Estimates for ideal, clean interfaces

- PtSb (10-10) grown on SrHfO3 (010): estimated r²SCAN+rVV10 (remark: this method failed a lab check: work of separation) work of separation per unit area 0.6 J m-2
- Fe (110) grown on BaS3 (100): estimated r²SCAN+rVV10 (remark: this method failed a lab check: work of separation) work of separation per unit area 2.52 J m-2
- Ru (0001) on top of ZnAl2O4 (001): estimated r²SCAN+rVV10 (remark: this method failed a lab check: a work of adhesion's change between two substrates) interface separation energy 1.26 J m-2
- Cmc21 Cs2S3(010) on Im-3 IrP3(100): estimated r²SCAN+rVV10 work of separation per unit area 0.75 J m-2
- Mo5Si3 (101) grown on YPt2 (111): estimated r²SCAN+rVV10 work of separation per unit area 3.76 J m-2
- Ni (001) on top of Sn-terminated Zr2SnC (0001): estimated r²SCAN+rVV10 (remark: this method has passed no lab check, and failed one on pairs that react) interface separation energy 3.73 J m-2
- SrH2 (100) grown on SrCaGe (100): estimated r²SCAN+rVV10 work of separation per unit area 0.53 J m-2
- NaH (100) grown on YCuO2 (10-10): estimated r²SCAN+rVV10 work of separation per unit area 0.67 J m-2
- Pd7Se2 (001) grown on NaErS2 (10-14): estimated r²SCAN+rVV10 (remark: this method failed a lab check: work of separation) work of separation per unit area 1.15 J m-2
- RhSi (111) grown on CuScO2 (10-10): estimated r²SCAN+rVV10 (remark: this method failed a lab check: work of separation) work of separation per unit area 1.31 J m-2
- Cu (111) grown on CoGa (110): estimated r²SCAN+rVV10 work of separation per unit area 3.21 J m-2
- CrB4 (101) grown on CaZrO3 (010): estimated r²SCAN+rVV10 (remark: this method failed a lab check: work of separation) work of separation per unit area 1.74 J m-2